// Sr₃Sb₂: ML-estimated elastic constant C12 is 16 GPa